orthorhombic Ba6FeC2N7 in P2_12_12, orthorhombic / ML-r²SCAN and PBEsol+U / reflectance below the gap 0.186
triclinic CaY2Zn2Si3Ag4S12 in P-1, triclinic / ML-hybrid DFT (HSE06) / reflectance below the gap 0.170
cubic dysprosium magnesium zirconium oxide (Dy2Mg18Zr3O27) in Fm-3m, cubic / ML-hybrid DFT (HSE06) / reflectance below the gap 0.080
rhombohedral thallium(I) hexafluoroantimonate in R-3m, rhombohedral / ML-r²SCAN and r²SCAN+rVV10 / reflectance below the gap 0.0452
orthorhombic VSr2SbO6 in Cmc2_1, orthorhombic / ML-hybrid DFT (HSE06) / reflectance below the gap 0.090
triclinic potassium palladium protactinium sulfide (KPdPaS3) in P-1, triclinic / ML-hybrid DFT (HSE06) / reflectance below the gap 0.195
monoclinic Cu2Cs2GeS4 in P2/c, monoclinic / ML-DFT (r2SCAN) / reflectance below the gap 0.146
monoclinic tantalum bismuth sulfide (TaBiS4) in C2/m, monoclinic / ML-hybrid DFT (HSE06) / reflectance below the gap 0.278
trigonal CoEuSiO6 in P312, trigonal / ML-hybrid DFT (HSE06) / reflectance below the gap 0.174
BaTeO3 in P4mm / ML-hybrid DFT (HSE06) / reflectance below the gap 0.098
triclinic Tc6Re4Co2Mn3O25 in P1, triclinic / ML-hybrid DFT (HSE06) / reflectance below the gap 0.203
tetragonal Be2Sm2CO7 in P-42_1m, tetragonal / ML-hybrid DFT (HSE06) / reflectance below the gap 0.085
Ni3WO6 in R3 / ML-hybrid DFT (HSE06) / reflectance below the gap 0.149
monoclinic monocalcium gallate / ML-hybrid DFT (HSE06) / reflectance below the gap 0.075
triclinic TaAg3Te2S2 in P1, triclinic / ML-hybrid DFT (HSE06) / reflectance below the gap 0.176
rhombohedral barium silver copper iodide (BaAgCuI3) in R3, rhombohedral / ML-hybrid DFT (HSE06) / reflectance below the gap 0.137
rhombohedral magnesium orthophosphate in R-3m, rhombohedral / ML-hybrid DFT (HSE06) / reflectance below the gap 0.0561
rhombohedral sodium gallium selenide (NaGaSe2) in R-3m, rhombohedral / ML-r²SCAN+U and HSE06 / reflectance below the gap 0.193
Cu18Sc17RhO36 in P-3m1 / ML-hybrid DFT (HSE06) / reflectance below the gap 0.134
monoclinic BaThP2O8 in C2/c, monoclinic / ML-hybrid DFT (HSE06) / reflectance below the gap 0.072
triclinic gold iridium fluoride (AuIr2F12) in P-1, triclinic / ML-r²SCAN+rVV10 and HSE06 / reflectance below the gap 0.085
cubic zinc diselenide in Pa-3, cubic / ML-DFT (r2SCAN) / reflectance below the gap 0.275
cubic magnesium selenide (MgSe2) in Pa-3, cubic / ML-hybrid DFT (HSE06) / reflectance below the gap 0.180
SrNiGe2O6 in C2/c / ML-DFT (r2SCAN) / reflectance below the gap 0.096